We used a machine-learned model to estimate what the named method would give for every value below; these are not calculations or measurements. Some random noise has been added.

As for an interstitial Ag atom adjacent to the La monovacancy in hexagonal La2O3, the defect binding energy (pair and separate parts all uncharged, positive means bound) with surrogate HSE06 comes out at about 5.77 eV.
Going by surrogate HSE06, the defect binding energy (pair and separate parts all uncharged, positive means bound) for the nearest-neighbour pair of one O atom in an interstitial position and an interstitial C atom in HfO2 (Pca21) should be 2.92 eV.
For the 1NN complex of one Se atom in place of a host O atom with interstitial Mn in ZrSiO4 (I41/amd), the pair dissociation energy (energy needed to split the neutral pair into isolated neutral defects) at the surrogate HSE06 level of theory is about 0.1 eV.
The defect-defect binding energy that surrogate HSE06 assigns to the nearest-neighbour configuration of one Fe atom in an interstitial position and a single N interstitial in rhombohedral LaAlO3 (remark: all defects neutral) is about 4.16 eV.
According to surrogate HSE06, the pair dissociation energy (energy needed to split the neutral pair into isolated neutral defects) for the first-neighbour pair formed by P on the N sublattice and one As atom in place of a host N atom in GaN (P63mc) equals 0.03 eV.
Within surrogate HSE06, the binding energy (separated minus paired, all defects neutral) for an added Cl atom on top of the layer directly beside an added Hf atom on top of the layer in monolayer MoTe2 comes to 1.52 eV.
Using surrogate HSE06, we find that the pairwise binding energy for a complex of the N_O substitutional defect and interstitial Fe at nearest-neighbour separation in Sc2O3 (Ia-3) (remark: all defects neutral) is 4.3 eV.
The pairing energy (isolated neutral defects minus neutral pair, positive if bound) for the Sb_O substitutional defect as a nearest neighbour of a single Ta interstitial in La2O3, according to surrogate HSE06, is about 3.57 eV.
When P substituting for N adjacent to the Si-on-N substitution in bulk hexagonal BN is treated with surrogate HSE06, the pair binding strength (energy by which the neutral pair lies below its separate neutral constituents) is about 0.6 eV.
Surrogate HSE06 binding energy (energy released when two neutral defects form a neutral pair) for Sc at an interstitial site directly beside Cr substituting for Ca in CaF2 (Fm-3m): 1.6 eV.
